Machine-learning estimates, not calculations

Q: What does ML-HSE06 give for S on C's site next to interstitial Fe in 4H-SiC?
A: The binding energy for S_C(+2) + Fe_i(0) → S_C–Fe_i(+2) is 0.04 eV.

Q: What does ML-predicted HSE06 give for tungsten on the hafnium site next to tungsten substituting for hafnium in monoclinic HfO2?
A: The binding energy at E_F = mid-gap is 0.09 eV.

Task: estimate the surrogate HSE06 result for Ag on Ga's site next to Al on Ga's site in β-Ga2O3 (C2/m).
Answer: binding energy (positive if they attract) (between neutral defects) 0.07 eV

Q: What does ML-HSE06 give for Ag in place of one Si atom next to C at a Si site in silicon?
A: The binding energy when E_F lies at mid-gap is 0.77 eV.

Q: What does ML-HSE06 give for Fe substituting for Al in the first coordination shell of Y occupying one Al site in w-AlN?
A: The energy gain upon Fe_Al(0) + Y_Al(0) → Fe_Al–Y_Al(0) is 0.09 eV.